Surrogate-model predictions

Q: What does estimated r2SCAN+rVV10 give for Pm-3m LaCd(110) on Fm-3m NbN(100)?
A: The work of separation is 1.9 J/m².

Q: What does estimated r2SCAN+rVV10 give for BN (0001) [P63/mmc] with a Ga (001) [Cmce] overlayer (remark: this method failed a lab check: work of separation)?
A: The work of separation is 0.4 J/m².

Task: estimate the estimated r2SCAN+rVV10 result for Ca3PN (110) [Pm-3m] with a La2SiO5 (010) [P21/c] overlayer.
Answer: work of separation 1.3 J/m²

Q: What does estimated r2SCAN+rVV10 give for BaSnF6 (10-10) [R-3] with an AlN (11-20) [P63mc] overlayer?
A: The work of separation is 1.9 J/m².

Task: estimate the estimated r2SCAN+rVV10 result for Cr2AlC (0001) [P63/mmc] with a ScSi (111) [Cmcm] overlayer.
Answer: work of separation 3.9 J/m²

Q: What does estimated r2SCAN+rVV10 give for R-3m Bi(01-12) on P-3m1 Ti2O(01-11)?
A: The work of separation is 1.9 J/m².

Q: What does estimated r2SCAN+rVV10 give for NaBr (100) [Fm-3m] with a Ta (110) [Im-3m] overlayer (remark: this method failed a lab check: work of separation)?
A: The work of separation is 0.4 J/m².

Q: What does estimated r2SCAN+rVV10 give for PbS (110) [Fm-3m] with a Sc2O2S (0001) [P63/mmc] overlayer?
A: The work of separation is 0.5 J/m².